# Predictions of a model fitted to DFT

Calculations on BaCl2 (100) grown on trigonal SiO2 (10-11), lattice match 3 with ML-r²SCAN+rVV10 (remark: this method failed a lab check) yield a separation work of 1.68 J/m².